Estimates for ideal, clean interfaces

[surrogate r2SCAN+rVV10] P63/mmc Ru(0001) on Pbcm PbO(100) (remark: this method failed a lab check: work of separation): work of separation = 1.25 J m-2
[surrogate r2SCAN+rVV10] P6/mmm ScB2(11-20) on P4/nmm CaHCl(001) (remark: this method failed a lab check: work of separation): work of separation = 0.42 J m-2
[surrogate r2SCAN+rVV10] I4/mcm Mo5Ge3(110) on Pm-3m LaPb3(110): work of separation = 2.24 J m-2
[surrogate r2SCAN+rVV10] NiTe2 (0001) deposited on HfC (100): work of separation = 0.96 J m-2
[surrogate r2SCAN+rVV10] Re (0001) on an AlN (10−10) substrate (remark: this method failed its lab check): work of separation = 2.82 J m-2
[surrogate r2SCAN+rVV10] Mg2Sn (110) deposited on Ba2HfS4 (001): work of separation = 0.63 J m-2
[surrogate r2SCAN+rVV10] Pnma Ca2Sn(100) on Fm-3m CaO(100): work of separation = 0.77 J m-2
[surrogate r2SCAN+rVV10] SnSe2 (0001) deposited on In2Si2O7 (110): work of separation = 0.38 J m-2
[surrogate r2SCAN+rVV10] Fd-3m LaRh2(111) on P-6m2 MoP(10-11): work of separation = 2.85 J m-2
[surrogate r2SCAN+rVV10] V3Ge (110) deposited on NdHg (111): work of separation = 3.19 J m-2
[surrogate r2SCAN+rVV10] Ca3SiO (100) deposited on CdTe (110): work of separation = 1.28 J m-2
[surrogate r2SCAN+rVV10] Nb3S4 (10-10) deposited on CaF2 (111) (remark: this method failed a lab check: work of separation): work of separation = 0.89 J m-2
[surrogate r2SCAN+rVV10] tetragonal GeO2 (100) deposited on rhombohedral InSe (0001): work of separation = 0.21 J m-2
[surrogate r2SCAN+rVV10] Li(110) on Zr-ended Zr2SnC(0001) (211 MAX structure) (remark: this method has passed no lab check, and failed one on pairs that react): work of separation = 1.95 J m-2
[surrogate r2SCAN+rVV10] P4132 Mo3Al2C(110) on Fm-3m K2SnCl6(110) (remark: this method failed a lab check: work of separation): work of separation = 1.32 J m-2
[surrogate r2SCAN+rVV10] ScB12 (111) deposited on Er (0001): work of separation = 5.02 J m-2
[surrogate r2SCAN+rVV10] ZrH2 (112) deposited on Si2CN4 (100) (remark: this method failed a lab check: work of separation): work of separation = 2.03 J m-2
[surrogate r2SCAN+rVV10] ZrAl3 (001) deposited on WS2 (0001) (remark: this method failed a lab check: work of separation): work of separation = 0.59 J m-2
[surrogate r2SCAN+rVV10] RuAs2 (010) deposited on trigonal La2O3 (0001): work of separation = 0.67 J m-2
[surrogate r2SCAN+rVV10] NiGe (001) deposited on Rb2PtCl6 (100) (remark: this method failed a lab check: work of separation): work of separation = 0.32 J m-2
[surrogate r2SCAN+rVV10] Ir (110) deposited on Nb3B4 (001): work of separation = 5.49 J m-2
[surrogate r2SCAN+rVV10] Co2AlSi2 (01-11) deposited on Co2MnGe (100): work of separation = 4.24 J m-2
[surrogate r2SCAN+rVV10] AgI (110) deposited on ZnSnP2 (110): work of separation = 0.56 J m-2
[surrogate r2SCAN+rVV10] Co(0001) on V-ended V3Si(111) (A15 structure) (remark: this method has passed no lab check, and failed one on pairs that react): work of separation = 4.38 J m-2